Estimated by a model fitted to DFT

| Crystal | Theory | Remark | Work of separation [J/m²] |
|---|---|---|---|
| Au(111) (Fm-3m)/Rh<sub>2</sub>O<sub>3</sub>(001) (Pbcn) interface | estimated r2SCAN+rVV10 | this method failed a lab check: work of separation | 1.76 |
| Ni(001) on MgB2(10−11) (aluminium diboride structure) | estimated r2SCAN+rVV10 | this method has passed no lab check, and failed one on pairs that react | 4.25 |
| Pm-3m YMg(111) on Fm-3m Co2FeAl(100) | estimated r2SCAN+rVV10 | - | 3.3 |
| Ir(111) on NbB(111) (CrB structure) | estimated r2SCAN+rVV10 | this method has passed no lab check, and failed one on pairs that react | 5.19 |
| Be(10-10) (P6<sub>3</sub>/mmc)/Ru<sub>2</sub>B<sub>3</sub>(10-12) (P6<sub>3</sub>/mmc) interface | estimated r2SCAN+rVV10 | - | 4.15 |
| ThTe(111) (Pm-3m)/Ta<sub>3</sub>AlC<sub>2</sub>(0001) (P6<sub>3</sub>/mmc) interface | estimated r2SCAN+rVV10 | - | 2.86 |
| ZrSiSe(001) (P4/nmm)/Fe<sub>2</sub>B(211) (I4/mcm) interface | estimated r2SCAN+rVV10 | - | 1.22 |
| P63/mmc SrAgP(0001) on Pmn21 Cu2CdSiSe4(010) | estimated r2SCAN+rVV10 | - | 0.71 |
| P63/mmc Hf3Al3C5(0001) on Fd-3m LaPt2(100) | estimated r2SCAN+rVV10 | - | 3.18 |
| Pnma ZrGe(001) on R-3m KDyS2(0001) | estimated r2SCAN+rVV10 | this method failed a lab check: work of separation | 0.62 |
| Co(0001)/PdSi(011) | estimated r2SCAN+rVV10 | this method has passed no lab check, and failed one on pairs that react | 3.3 |
| V<sub>2</sub>GaC(0001) (P6<sub>3</sub>/mmc)/Nb<sub>5</sub>N<sub>6</sub>(0001) (P6<sub>3</sub>/mcm) interface | estimated r2SCAN+rVV10 | - | 2.19 |
| NdRhO<sub>3</sub>(100) (Pnma)/LaTaO<sub>4</sub>(100) (P2<sub>1</sub>/c) interface | estimated r2SCAN+rVV10 | - | 1.62 |
| La(111) (Fm-3m)/Cr<sub>3</sub>C<sub>2</sub>(001) (Pnma) interface | estimated r2SCAN+rVV10 | - | 3.06 |
| Nb<sub>5</sub>Si<sub>3</sub>(110) (I4/mcm)/Ra(110) (Im-3m) interface | estimated r2SCAN+rVV10 | - | 1.7 |
| Pm-3m LaPd3(110) on I4/mmm In(101) | estimated r2SCAN+rVV10 | - | 2.76 |
| Pnma CaZrO3(100) on R3m MoS2(0001) | estimated r2SCAN+rVV10 | - | 0.46 |
| Fm-3m Pt(100) on I4/mmm TaNi2(110) | estimated r2SCAN+rVV10 | - | 5.38 |
| WC(10-10) (P-6m2)/Sr(10-10) (P6<sub>3</sub>/mmc) interface | estimated r2SCAN+rVV10 | - | 2.68 |
| TaNi<sub>2</sub>(001) (I4/mmm)/Zr<sub>5</sub>Si<sub>3</sub>(10-10) (P6<sub>3</sub>/mcm) interface | estimated r2SCAN+rVV10 | - | 4.42 |
| PrMg<sub>2</sub>(100) (Fd-3m)/Sc<sub>3</sub>InN(100) (Pm-3m) interface | estimated r2SCAN+rVV10 | - | 2.2 |
| CoAl(110) (Pm-3m)/GaF<sub>3</sub>(10-14) (R-3c) interface | estimated r2SCAN+rVV10 | this method failed a lab check: work of separation | 1.54 |
| Fm-3m Ag(100) on Pm-3m VRh3(100) | estimated r2SCAN+rVV10 | - | 3.39 |
| ScS(100) (Fm-3m)/Pd<sub>3</sub>B(001) (Pnma) interface | estimated r2SCAN+rVV10 | - | 1.98 |